# Values estimated by a neural network (not calculations)

| formula | symmetry | system | functional | remark | result |
|---|---|---|---|---|---|
| rhombohedral AgScO2 (0001) deposited on B1 MgO (100) | - | - | ML-r2SCAN+rVV10 with HSE06 band edges | - | valence band offset of AgScO2 with respect to MgO 2.60 eV |
| Cl in Al at 600 K | - | - | ML-DFT-r2SCAN | - | segregation free energy at grain boundaries (ΔF_seg) -1.41 eV |
| YMn2B6 | Immm, no. 71 | - | ML-DFT-r2SCAN | - | bare plasma frequency ω_pl 2.50 eV |
| ZrBeTe2Se | R-3 | at 300 K | ML-r2SCAN+rVV10 | - | isotopically pure lattice thermal conductivity 7.6 W m-1 K-1 |
| GaPO4 | P2/c, no. 13 | - | ML-DFT-r2SCAN | - | high-frequency dielectric constant 2.58 |
| melt-quenched amorphous silicon tin zirconium oxide (Sn/(Si+Sn+Zr) = 0.34, Zr/(Si+Sn+Zr) = 0.13) | - | - | ML-r2SCAN+rVV10 | a learned potential made the glass | volumetric mass density 3.95 g/cc |
| melt-quenched amorphous W–B–N (32 at.% W, 50 at.% B and 18 at.% N, mass density 2.550 g cm⁻³) | - | - | ML-r2SCAN+rVV10 | a learned potential made the glass | E-modulus 338 GPa |
| RbFeO2 (1 0 0) | P-4, no. 81 | - | ML-r2SCAN+U | - | E_vac − E_VBM 3.75 eV |
| KCoTc2O8 | C2/m, no. 12 | - | ML-DFT-HSE06 | - | estimated bandgap 0.04 eV |
| ordered TlSbTe0.25Se1.5S0.25 | P2, no. 3 | - | ML-r2SCAN+rVV10 | without LO-TO splitting | highest-frequency Γ mode without LO–TO splitting 242 1/cm |
| Dy2Ru6Al19 | C2/m, no. 12 | - | ML-DFT-r2SCAN | 4f levels left out | estimated bandgap 0.00 eV |
| interface between CaMg2 and 6H-SiC (0001) | - | - | ML-r2SCAN with HSE06 band edges | this method failed a lab check | n-type Schottky barrier height 0.97 eV |
| CaY2Te4 (1 1 1) | P2/m, no. 10 | - | ML-r2SCAN+rVV10 | - | E_vac − E_VBM 5.21 eV |
| V4GeAuC3 | Pmmn, no. 59 | - | ML-DFT-r2SCAN | - | bulk elastic modulus 200 GPa |
| ordered Y2Mg0.25Hg0.75Se4 (1 1 3) | P-4m2, no. 115 | - | ML-r2SCAN+rVV10 | - | surface energy 0.68 J/m² |
| PbSnZr2 | C2/m, no. 12 | Pb_Sn + Sn_Pb antisite pair, charge: 0 | ML-r2SCAN+rVV10 | - | energy cost of swapping two nearby atoms 0.08 eV |